compound	space group	case	theory	remark	defect formation energy with E$_{F}$ halfway between the VBM and CBM [eV]
SnTi$_{6}$Ca$_{7}$O$_{20}$	I-4	missing O atom, Δμ at the growth limit of lowest defect ΔH$_{f}$	ML-r²SCAN with HSE06 band edges	further charges may be stable	1.0